ML estimates for materials that may not exist (not calculations)

We ran ML-r2SCAN+rVV10 on the (110) face of Rb2NdO2Br4 (C2/m, no. 12) (from the bulk band edges) (remark: 4f levels left out) and found that its IP is 6.48 eV.

When the (111) surface of La3Gd9B2Se2S18 (Cmce) (from the bulk band edges) is calculated with ML-HSE06, the IP is 5.14 eV.

When the (110) face of BeNiCr2O5 (Pbam, no. 55) (from the bulk band edges) is calculated with ML-HSE06, the IP is 6.46 eV.

When the (100) face of CaYLiS3 (Cmcm, no. 63) (from the bulk band edges) is calculated with ML-r2SCAN, the IP is 5.46 eV.